| Formula | Functional | Remark | Mass density (ρ) [g/cc] |
|---|---|---|---|
| amorphous Si0.89Hf0.11O2 | ML-r2SCAN+rVV10 | a learned potential made the glass | 2.83 |
| amorphous HfScAlOxNy (Hf:Sc:Al = 46:27:27, O:N = 69:31) | ML-r2SCAN+rVV10 | a learned potential made the glass | 6.82 |
| amorphous Ga0.09As0.17P0.1Se0.64 | ML-r2SCAN+rVV10 | a learned potential made the glass | 4.26 |
| amorphous AlZrOxNy (Al:Zr = 84:16, O:N = 85:15) | ML-r2SCAN+rVV10 | a learned potential made the glass | 3.61 |
| amorphous Te0.55Sn0.23Al0.22O1.89 | ML-r2SCAN+rVV10 | a learned potential made the glass | 5.29 |
| amorphous Nb62La25Al13 oxide | ML-r2SCAN+rVV10 | a learned potential made the glass | 4.91 |
| amorphous P46In34Sn15Hf5 oxide | ML-r2SCAN+rVV10 | a learned potential made the glass | 4.80 |
| amorphous As0.4Sb0.09Se0.09S0.42 | ML-r2SCAN+rVV10 | a learned potential made the glass | 3.76 |
| amorphous La0.88Si0.08Al0.04O1.54 | ML-r2SCAN+rVV10 | a learned potential made the glass | 5.96 |
| amorphous Sr0.49Y0.27Al0.24O1.255 | ML-r2SCAN+rVV10 | a learned potential made the glass | 4.36 |
| amorphous Sn40Zn29Mg20Al11 oxide | ML-r2SCAN+rVV10 | a learned potential made the glass | 5.49 |
| amorphous B0.62Ge0.38O1.69 | ML-r2SCAN+rVV10 | a learned potential made the glass | 2.64 |